| compound | symmetry | case | functional | remark | result |
|---|---|---|---|---|---|
| InGaSb$_{2}$ (100) [zincblende (110)] covered by CsGeI$_{3}$ (11-20) | - | - | ML-r²SCAN+rVV10 with HSE06 band edges | - | valence band offset (CsGeI$_{3}$ relative to InGaSb$_{2}$) -0.8 eV |
| Sr$_{4}$CaO$_{5}$ | I4/m, no. 87 | C-on-O substitution (CO) | ML-HSE06 | further charges may be stable | acceptor level (0/-1) above E$_{v}$ 3.3 eV |
| Hf2RuS6 | P42/mnm | - | ML-r²SCAN | - | predicted band gap E$_{g}$ 0.2 eV |
| Sr$_{3}$Si$_{9}$Ni$_{4}$Au$_{2}$ | P422, no. 89 | (211) slab | an ML model of the study of adsorption in HSE06+D4 (starting from r²SCAN+rVV10's structures) | - | adsorption energy ΔE_O calculated with HSE06+D4 -1.7 eV |
| interface between AgMg (110) and Ta-terminated ε-Fe2N-structured Ta$_{2}$N (0001) | - | - | ML-r²SCAN+rVV10 | this method failed a lab check | W$_{sep}$ 3.3 J/m2 |
| Lu$_{5}$Fe$_{2}$Ni$_{3}$Sn$_{5}$ | Pnma, no. 62 | - | ML-r²SCAN | - | predicted band gap E$_{g}$ 0.0 eV |
| Co$_{2}$CdSe$_{4}$ | C2/m, no. 12 | - | ML-r²SCAN | without LO-TO splitting | highest Γ-point phonon frequency 276 1/cm |
| Ag2ZnIn2S5 | Cm | interstitial C | an ML model of the study of a defect (r²SCAN, against HSE06's band edges, with one trapped carrier's self-interaction removed) | further charges may be stable | formation energy of the defect with the Fermi level at mid-gap, under growth conditions that favour it 3.8 eV |
| CaSb$_{2}$O$_{6}$ (10-12) covered by SrCl$_{2}$ (111) | - | - | ML-r²SCAN+rVV10 with HSE06 band edges | - | valence band offset (SrCl$_{2}$ relative to CaSb$_{2}$O$_{6}$) 0.7 eV |
| Ga$_{0.6}$Hf$_{0.4}$O$_{1.7}$ on top of ML WSe$_{2}$ | - | - | ML-r²SCAN with hybrid band edges | a learned potential made the glass; this method failed a lab check | conduction band offset (CBO, Ga$_{0.6}$Hf$_{0.4}$O$_{1.7}$ relative to WSe$_{2}$) 0.4 eV |
| Br impurity in Al at T = 500 K | - | - | ML-r²SCAN | - | grain boundary segregation free energy -1.6 eV |
| LaScO3/SrSnO3 on NdGaO3(001) | - | - | an ML model of a dielectric-dependent hybrid+SOC | this method failed a lab check | valence band offset (LaScO$_{3}$ relative to SrSnO$_{3}$) 0.9 eV |
| LaZnPbF$_{7}$ | Cmcm, no. 63 | - | ML-HSE06 | - | electronic dielectric constant 2.6 |
| Ca$_{4}$As$_{2}$O | P2$_{1}$/m, no. 11 | - | ML-r²SCAN+rVV10 | - | m$_{e}$* 0.4 m0 |
| C18H14Cl4O3 | P-1 | - | ML-r²SCAN+rVV10 | - | formation energy -0.2 eV/atom |
| Pb2FePuO8 | Cmmm | - | ML-GW (G0W0@r²SCAN) | - | predicted band gap E$_{g}$ 1.4 eV |
| YCdTeO6 | Pna21 | - | ML-r²SCAN+U | - | formation energy -1.9 eV/atom |
| Ir$_{3}$Ga$_{4}$Al | P-4n2, no. 118 | - | ML-r²SCAN | - | formation energy -0.6 eV/atom |
| a-Y$_{22.5}$Si$_{12.7}$Al$_{2.2}$O$_{62.5}$ | - | - | ML-r²SCAN | a learned potential made the glass | formation energy -3.5 eV/atom |
| Ni2Si3 | P-3m1 | - | ML-r²SCAN | - | K$_{0}$ 174 GPa |
| Mg$_{3}$SrCu$_{8}$ | R3m, no. 160 | - | ML-r²SCAN | - | K$_{0}$ 87 GPa |
| CrLiF$_{6}$ | I4/mmm, no. 139 | (001) slab | ML-r²SCAN | - | ionisation energy 8.9 eV |
| SbS$_{2}$ | P2$_{1}$, no. 4 | - | ML-r²SCAN+rVV10 | - | K$_{0}$ 25 GPa |
| monolayer arsenene on Pb(111) | - | - | ML-r²SCAN+rVV10 | - | unrelaxed W$_{sep}$ 0.4 J/m2 |